ML-r2SCAN+rVV10 predicts that an orthorhombic Ta₅B₆(010)/NaCl-type KH(100) junction (remark: this method failed a lab check) has a work of separation of 1.16 J/m². ML-HSE06 + SOC predicts that the Ga₀.₁₂₅In₀.₈₇₅As/Ga₀.₈₇₅Al₀.₁₂₅As interface, (001) orientation, at the in-plane lattice constant of InP (remark: this method failed a lab check) has an electron barrier from the first layer into the second of 0.46 eV.